BiSr4SbO (I4mm, tetragonal) by ML-r2SCAN+rVV10 => conduction-band effective mass 0.260 m_e
amorphous Si55Ba28La17 oxide by ML-r2SCAN+rVV10 (remark: a learned potential made the glass) => energy of formation -3.27 eV/atom
NiPoF6 (R-3, rhombohedral) by ML-hybrid DFT (HSE06) => ε_inf 2.58
Bi3Tc in contact with a-HfO2 by ML-DFT (r2SCAN) (remark: a learned potential made the glass; this method failed a lab check) => EWF 4.33 eV
In0.5625Al0.3125Ga0.125As/GaAs1−xPx (x = 0.3125) heterojunction, strained to InP (001) by ML-HSE06+SOC (remark: this method failed a lab check) => conduction band offset of GaAs0.6875P0.3125 with respect to In0.5625Al0.3125Ga0.125As 0.09 eV
Zr3P6O17F8 (P21/m), (001) surface by ML-r2SCAN+rVV10 => IP 8.33 eV
Ra3B4H12O3 (Cmc2_1, orthorhombic) by ML-hybrid DFT (HSE06) => estimated band gap 5.78 eV
(001)-oriented Pd6CrV surface (P4/mmm, tetragonal) by ML-DFT (r2SCAN) => E_vac − EF 4.49 eV
SnIn3MgP5 (Cm, monoclinic), Al_Mg by ML-r2SCAN with HSE06 band edges (remark: further charges may be stable) => E(-/0) - E_VBM 1.70 eV
Sc3GeS2 (Immm, orthorhombic) by ML-DFT (r2SCAN) => estimated band gap 0.00 eV
Ta3Mg5N8 (C2/m, monoclinic) by ML-DFT (r2SCAN) => estimated band gap 0.00 eV
LaCSe (Cmce, orthorhombic), temperature: 300 by ML-DFT (r2SCAN) => isotopically pure average lattice thermal conductivity at 300 K (r2SCAN, BTE) 3.9 W/(m·K)
Os3NiY2Si4 (P-4m2, tetragonal) by ML-DFT (r2SCAN) => estimated band gap 0.00 eV
Zn3V12Hf5Si4 (P2_1, monoclinic) by ML-DFT (r2SCAN) => direction-averaged coefficient of linear thermal expansion (CLTE) at 300 K 8.5 10⁻⁶/K
largely disordered CaNb on amorphous HfO2 with 4.5 O/nm² between them by ML-DFT (r2SCAN) (remark: a learned potential made the glass) => work of separation W_sep without relaxation 3.37 J/m2
1L-WS2 on an yttrium(0001) electrode by ML-r2SCAN+rVV10 with HSE06 band edges (remark: this method failed a lab check) => Ec − EF at the interface 0.57 eV
(11-21)-oriented NiNbB surface (P-62m, hexagonal) by ML-DFT (r2SCAN) => ΔE_S* (r2SCAN) -3.04 eV
Na4Al3Ti3O13H (R3c, rhombohedral) by ML-DFT (r2SCAN) => shear modulus G 43.2 GPa
BaTiO3/LaAl0.75Y0.25O3 on LSAT(001) by an ML model of a dielectric-dependent hybrid+SOC (remark: this method failed a lab check) => conduction band offset of LaAl0.75Y0.25O3 with respect to BaTiO3 2.76 eV
InxGa1−xN (x = 0.25)/Mg0.125Cd0.1875Zn0.6875O heterojunction, strained to GaN (10−10) by ML-HSE06+SOC (remark: this method failed a lab check) => valence band offset of In0.25Ga0.75N with respect to Mg0.125Cd0.1875Zn0.6875O 0.19 eV
Li impurity in W at T = 450 K by ML-DFT (r2SCAN) => intergranular segregation free energy -0.84 eV
(210)-oriented SrNaAs surface (Pnma, orthorhombic) by ML-r2SCAN+rVV10 => IP 3.68 eV
dicobalt silicide (001)/rubidium sulfide (111) interface, lattice match 2 by ML-r2SCAN+rVV10 with HSE06 band edges (remark: this method failed a lab check) => Ec − EF at the interface 1.20 eV
amorphous As26Sb22Te33Se19 by ML-r2SCAN+rVV10 (remark: a learned potential made the glass) => elastic modulus 20.0 GPa